Surrogate-model predictions

estimated HSE06 predicts that a defect pair of a magnesium vacancy and fluorine in an interstitial position in MgO has an E_b ((V_Mg–F_i)³⁻ from V_Mg²⁻ + F_i⁻, positive means attraction) of -0.46 eV. ML-HSE06 gives a defect pair of a zinc atom occupying a molybdenum lattice site and a molybdenum vacancy in 2H-MoS2 (P6_3/mmc) an E_b (neutral pair from neutral constituents, positive means attraction) of 1.66 eV. surrogate HSE06 gives As on Al's site next to interstitial H in wurtzite AlN (P63mc) an E_b ((As_Al–H_i)³⁻ from As_Al²⁻ + H_i⁻, positive means attraction) of -0.24 eV. ML-estimated HSE06 predicts that a defect pair of substitutional ruthenium and the vacancy in Si has an E_b ((Ru_Si–V_Si)⁻ from Ru_Si⁰ + V_Si⁻, positive means attraction) of 2.74 eV. ML-predicted HSE06 predicts that a defect pair of a phosphorus atom occupying a gallium lattice site and beryllium in an interstitial position in beta-Ga2O3 has an E_b (n-type limit, E_F = E_c, positive means attraction) of 1.13 eV. estimated HSE06 predicts that a defect pair of a boron vacancy and fluorine in an interstitial position in cubic AsB (F-43m) has an E_b ((V_B–F_i)²⁻ from V_B⁻ + F_i⁻, positive means attraction) of 1.43 eV. surrogate HSE06 predicts that a defect pair of a strontium atom occupying an aluminum lattice site and an oxygen vacancy in θ-Al2O3 has an E_b ((Sr_Al–V_O)⁺ from Sr_Al⁻ + V_O²⁺, positive means attraction) of 2.89 eV. estimated HSE06 predicts that a defect pair of a strontium atom occupying a hafnium lattice site and cobalt in an interstitial position in baddeleyite-type HfO2 has an E_b ((Sr_Hf–Co_i)²⁻ from Sr_Hf²⁻ + Co_i⁰, positive means attraction) of 0.41 eV. ML-HSE06 predicts that a defect pair of a niobium atom occupying a gallium lattice site and a nitrogen vacancy in GaN has an E_b ((Nb_Ga–V_N)⁺ from Nb_Ga⁰ + V_N⁺, positive means attraction) of 1.1 eV. ML-estimated HSE06 gives a defect pair of a cadmium atom occupying an aluminum lattice site and a tantalum atom occupying an aluminum lattice site in rhombohedral AlLaO3 an E_b ((Cd_Al–Ta_Al)³⁺ from Cd_Al⁺ + Ta_Al²⁺, positive means attraction) of -0.04 eV. surrogate HSE06 predicts that a defect pair of a chlorine atom occupying a sulfur lattice site and iron in an interstitial position in tungstenite (S2W) (P6_3/mmc) has an E_b ((Cl_S–Fe_i)⁰ from Cl_S⁰ + Fe_i⁰, positive means attraction) of 0.32 eV. ML-predicted HSE06 predicts that S on C's site next to interstitial Be in C (Fd-3m) has an E_b ((S_C–Be_i)⁰ from S_C⁰ + Be_i⁰, positive means attraction) of 1.63 eV.